Crystal, Symmetry, Case, Theory, Median heat-carrier lifetime [ps]
Cd3AsS4F, P6_3mc, temp. 300 K, ML-r²SCAN+rVV10, 10.4
Sr3La6VBiO16, P2_1/c, temp. 300 K, ML-DFT-r2SCAN, 7.5
HgB4S7, Pmn2_1, temp. 300 K, ML-DFT-r2SCAN, 9.8
Si3As2, P6_3/mmc, temp. 300 K, ML-DFT-r2SCAN, 55
Ce3O4Br, Cmcm, at 300 K, ML-DFT-r2SCAN, 6.4
ordered W0.5Mo0.5O3, R3m, temp. 300 K, ML-DFT-r2SCAN, 5.6
SrCaIn4O8, R3m, temp. 300 K, ML-DFT-r2SCAN, 19.5
DyV8O12, C2/c, at 300 K, ML-r²SCAN+U, 9.8
Na3Al(BO3)2, P-1, temp. 300 K, ML-DFT-r2SCAN, 2.13
BiCoTeO6, P-31c, at 300 K, ML-r²SCAN+U, 11.4
Dy3Y2Al5O15, P2_1/m, temp. 300 K, ML-DFT-r2SCAN, 19.7
Ca2CdAsP, Cmc2_1, temp. 300 K, ML-r²SCAN+rVV10, 13.8